Estimates for ideal, clean interfaces

[ML-r2SCAN+rVV10] P63/mcm Sc5Ge3(0001) on I4/mmm Th2N2Te(101) (remark: this method failed a lab check: work of separation): work of separation W_sep = 1.88 J/m²
[ML-r2SCAN+rVV10] Cu3Au-type VIr3(110)/orthorhombic SrBi2Ta2O9(100) (remark: this method failed a lab check: work of separation): work of separation W_sep = 2.74 J/m²
[ML-r2SCAN+rVV10] cubic AlAs(100)/tetragonal Ga2AsP(001) [zincblende (100)]: work of separation W_sep = 3.02 J/m²
[ML-r2SCAN+rVV10] trigonal Ta2C(0001)/cubic Fe4N(111): work of separation W_sep = 5.33 J/m²
[ML-r2SCAN+rVV10] cubic NbC(100)/cubic Ag2MoO4(110) (remark: this method failed a lab check: work of separation): work of separation W_sep = 1.47 J/m²
[ML-r2SCAN+rVV10] cubic Ir(100)/orthorhombic perovskite SrNbO3(010): work of separation W_sep = 3.34 J/m²
[ML-r2SCAN+rVV10] rhombohedral NiS(11-20)/orthorhombic Ba2ZnSb2(011) (remark: this method failed a lab check: work of separation): work of separation W_sep = 1.19 J/m²
[ML-r2SCAN+rVV10] cubic LaCd(111)/hexagonal Ta4AlC3(0001): work of separation W_sep = 2.79 J/m²
[ML-r2SCAN+rVV10] β-Mn-type Mo3Al2C(100)/hexagonal Hf(10-10): work of separation W_sep = 4.53 J/m²
[ML-r2SCAN+rVV10] orthorhombic Pd3S(110)/B2 NdCd(110): work of separation W_sep = 3.38 J/m²
[ML-r2SCAN+rVV10] P4/mbm Hf3Si2(100) on Fm-3m LaTe(100): work of separation W_sep = 1.55 J/m²
[ML-r2SCAN+rVV10] Hf(0001) on W2B(101) (CuAl2 structure) (remark: this method has passed no lab check, and failed one on pairs that react): work of separation W_sep = 5.28 J/m²
[ML-r2SCAN+rVV10] ReO3-type ScF3(110)/cubic Rb2TeCl6(110): work of separation W_sep = 0.31 J/m²
[ML-r2SCAN+rVV10] P4/nmm BaHBr(001) on Fm-3m Rb2O(100): work of separation W_sep = 0.21 J/m²
[ML-r2SCAN+rVV10] orthorhombic RuAs2(010)/cubic BP(110): work of separation W_sep = 1.62 J/m²
[ML-r2SCAN+rVV10] tetragonal TaO2(100)/rhombohedral ZnGeO3(0001) (remark: this method failed a lab check: work of separation): work of separation W_sep = 0.58 J/m²